However they are worded, all statements below give machine-learned estimates of the named method's results, not calculations or measurements. Some random noise has been added.

The ML-HSE06 number for the pairing energy (isolated neutral defects minus neutral pair, positive if bound) of the W_i defect directly beside the B_i defect in LaAlO3 (R-3c) is about 1.9 eV.
The ML-HSE06 functional places the pairing energy (isolated neutral defects minus neutral pair, positive if bound) for the nearest-neighbour pair of As on the Ga sublattice and one P atom in place of a host O atom in β-Ga2O3 at 1.83 eV.
ML-HSE06 puts the binding energy for the first-neighbour pair formed by the C vacancy and Fe substituting for Si in 4H-SiC (remark: all defects neutral) at 3.3 eV.
If ML-HSE06 is used for the Br_S substitutional defect next to Sc at a site normally held by Mo in bulk 2H-MoS2, the resulting binding energy (drop in energy from two distant neutral defects to one neutral pair) is about 1.9 eV.
The ML-HSE06 pair binding strength (energy by which the neutral pair lies below its separate neutral constituents) for an interstitial N atom next to substitutional O on the As site in GaAs is about 1.76 eV.
The pair binding energy for Hf on the Sc sublattice paired with substitutional Zn on the Sc site at nearest-neighbour distance in Sc2O3 (remark: all defects neutral), according to ML-HSE06, is 4.19 eV.
For the 1NN complex of the Cl adatom with the W_Te substitutional defect in monolayer MoTe2, the neutral-pair binding energy (positive when the pair is more stable than its separate neutral parts) expected from ML-HSE06 is 3.4 eV.
For AlAs containing substitutional N on the As site and Ba on the Al sublattice as nearest neighbours, the neutral-state binding energy expected from ML-HSE06 is 1.7 eV.
If you need the neutral complex binding energy for a vacant O site adjacent to an extra B atom between lattice sites in Ga2O3, ML-HSE06 gives 0.67 eV.
Checked the ML-HSE06 pair binding energy (neutral charge states, negative if unbound) for Ni at an interstitial site adjacent to Bi occupying one O site in BeO and got about 5.67 eV.
Property: defect binding energy (pair and separate parts all uncharged, positive means bound); system: the centre in bulk 2H-MoS2 resulting from the capture of an interstitial Sc atom by a vacant S site; ML-HSE06 value: about 1.9 eV.
For a system consisting of the nearest-neighbour configuration of the H_O substitutional defect and Se at a site normally held by O in BeO (P63mc) (remark: all defects neutral), the ML-HSE06 pairwise binding energy is 0.1 eV.
System: a pair of adjacent defects in Al2O3 (R-3c) comprising C occupying one Al site and interstitial Fe; functional: ML-HSE06; neutral-pair binding energy: 3.3 eV.
The ML-HSE06 data give the neutral-pair binding energy (positive when the pair is more stable than its separate neutral parts) for the nearest-neighbour pair of Ti at an interstitial site and interstitial Sc in BN (P63/mmc) as 2.0 eV.
For the nearest-neighbour configuration of the Br-on-O substitution and the Sn-on-Al substitution in Al2O3 (R-3c), ML-HSE06 gives the defect binding energy (pair and separate parts all uncharged, positive means bound) as about 0.0 eV.
